Learned estimates of DFT results for materials that may not exist

SnSe2 (0001)/AlP (110) interface by ML-r²SCAN+rVV10 -> interface dipole potential 0.23 eV
R-3m CdCl2(0001) on I4/mmm Bi2O2Te(112) by ML-r²SCAN+rVV10 -> interface dipole potential -0.05 eV
TaO2 (110)/Ge2Sb2Te5 (0001) interface by ML-r²SCAN+rVV10 -> interface dipole potential -0.29 eV
Fm-3m PbSe(100) on Fm-3m YN(100) by ML-r²SCAN+rVV10 -> interface dipole potential 0.80 eV
BaZrO3 (110)/CaSe (100) interface by ML-r²SCAN+rVV10 -> interface dipole potential -0.39 eV
TiN (100)/Mg2Sn (110) interface by ML-r²SCAN+rVV10 -> interface dipole potential -1.06 eV
LiAlSi (110)/Cs2SnCl6 (110) interface by ML-r²SCAN+rVV10 -> interface dipole potential -0.57 eV
Ca (110)/As2Se3 (010) interface by ML-r²SCAN+rVV10 -> interface dipole potential -1.61 eV